A fitted model's guesses for known or invented materials (not first-principles results).

1. K2B2S7 [C2/c]: ML-r2SCAN+rVV10 formation energy from the elements -0.77 eV/atom
2. Tl3OI [P63/mmc]: ML-r2SCAN+rVV10 formation energy from the elements -0.71 eV/atom
3. ZnIn6Te4 [P63mc]: ML-r2SCAN formation energy from the elements -0.27 eV/atom
4. Sc3V4WN8 [R-3m]: ML-r2SCAN formation energy from the elements -1.49 eV/atom